Surrogate-model predictions

We ran ML-estimated r2SCAN+rVV10 on P-3m1 Ta2C(10-10) on I4/mmm TiAl3(101) and found that its work of separation (WoS) is 5.41 J/m2.